Estimates, from a fitted model

ML-estimated melting point [kelvin]
RuTa4Ni2Zr: 1941
Dy3Ge2I17: 685
Sr5As2SeS7: 1400
RuLa: 1504
Ta12Os4Ce: 2621
LiBr0.72I0.28 [Fm-3m, #225]: 776
CdNaCl3: 697
Pt2ZrC3: 1801
In9Ru8Ce26: 1098
Sn2La: 1461
SnPdCu2O4: 1310
In12HfTe6Cl20: 673
Ba3H5Br9Cl2: 569
Ca2Er7: 1291
NiB3W3: 2513
Mg0.43Fe2.57O4: 1759
MnSi2: 1498
Cu12P4S13: 1021
Y2Tl: 1661
Mn4Sb8Si [I4/mmm, #139]: 1007
Hf6Mg7: 1364
In3YNa12Br6Cl18: 755
WNi: 2021
Gd2Cu: 1022
InBe: 916
Ru2TaI: 1725
ScC3: 1906
AuNdO3 [P-1, #2]: 1726
K4H3Au3F16: 545
Zr11Fe3: 1427
TbRb3I6: 933
NiSiO3: 1771